Rough figures, taken from calculations and perturbed at random.

Checked the approximate PBE0 charge-state transition level (+/2+) referenced to the VBM for Sn on Zn's site next to a vacancy of Zn in wurtzite ZnO (P63mc) and got 0.5 eV.
The approximate DFT-r2SCAN charge-state transition level (0/+) referenced to the VBM for a vacancy of C next to interstitial H in 4H-SiC (P63mc) is 1.45 eV.
The entry for an iron-for-titanium substitution in tetragonal TiSrO3 (remark: sensitive to the host's soft mode; the perfect host can distort, which the reference lacks) records the approximate DFT-r2SCAN charge-state transition level (−/+) referenced to the VBM as 0.76 eV.
Checked the approximate DFT-r2SCAN charge-state transition level (+/2+) referenced to the VBM for a silicon-for-indium substitution neighboring the oxygen self-interstitial in bixbyite In2O3 and got -0.1 eV.
Approximate DFT-HSE06 puts the charge-state transition level (3+/4+) referenced to the VBM for a nitrogen-for-oxygen substitution neighboring a titanium-for-hafnium substitution in zircon-type HfSiO4 (remark: N_O–Ti_Hf(+4) may not be converged; the host may rearrange around N_O–Ti_Hf(+4)) at 1.1 eV.
The approximate PBE0 charge-state transition level (3−/−) referenced to the VBM for C on O's site next to Sc on Hf's site in HfZrO4 (Pc, an ordered alloy) is 4.5 eV.
The charge-state transition level (2−/0) referenced to the VBM for a vacancy of F next to interstitial H in CaF2 (Fm-3m) (remark: the atom fills the vacancy; at or just beyond a band edge in HSE06), according to approximate DFT-HSE06, is about 9.36 eV.
With exchange and correlation described by approximate DFT-r2SCAN, the charge-state transition level (0/+) referenced to the VBM for Ca on Ga's site next to Li on Ga's site in β-Ga2O3 (C2/m) (remark: the host may rearrange around Ca_Ga–Li_Ga(+1)) is about 0.38 eV.
The approximate DFT-r2SCAN functional places the charge-state transition level (2+/4+) referenced to the VBM for a carbon-for-gallium substitution neighboring a nitrogen vacancy defect in gallium nitride GaN (remark: C_Ga–v_N can rearrange into a lower defect) at about -0.4 eV.
For B on Mg's site next to Sc on Mg's site in MgO (Fm-3m), approximate DFT-HSE06 gives the charge-state transition level (0/+) referenced to the VBM as about 5.07 eV.
Based on approximate DFT-HSE06, the charge-state transition level (0/+) referenced to the VBM for an aluminum-for-titanium substitution neighboring interstitial hydrogen in anatase TiO2 is estimated at about 0.5 eV.
Question: For a boron-for-carbon substitution neighboring a chlorine-for-carbon substitution in 4H-SiC (P63mc, No. 186), what is the charge-state transition level (0/+) referenced to the VBM in approximate DFT-HSE06? Answer: 2.69 eV.
Checked the approximate DFT-r2SCAN charge-state transition level (0/+) referenced to the VBM for a silver-for-zinc substitution neighboring interstitial hydrogen in zinc oxide ZnO and got 0.3 eV.
When a calcium-for-zirconium substitution neighboring an oxygen vacancy defect in monoclinic ZrO2 is treated with approximate DFT-HSE06, the charge-state transition level (−/0) referenced to the VBM is about 4.09 eV.
For an yttrium-for-hafnium substitution neighboring interstitial hydrogen in monoclinic HfO2 (P21/c, No. 14), approximate PBE0 gives the charge-state transition level (2−/0) referenced to the VBM as about 4.7 eV.
When a nitrogen-for-oxygen substitution neighboring a nitrogen-for-oxygen substitution in monoclinic Ga2O3 is treated with approximate PBE0, the charge-state transition level (0/2+) referenced to the VBM is about 2.25 eV.
Result for an aluminum-for-germanium substitution neighboring a nitrogen-for-oxygen substitution in alpha-quartz GeO2 (remark: Al_Ge–N_O(+2) has rearranged away from the named sites; the host may rearrange around Al_Ge–N_O(+2)), approximate DFT-HSE06 level, charge-state transition level (+/2+) referenced to the VBM: 1.02 eV.
With exchange and correlation described by approximate PBE0, the charge-state transition level (2+/3+) referenced to the VBM for C on Al's site next to C on Al's site in alpha-Al2O3 (R-3c) is 1.0 eV.
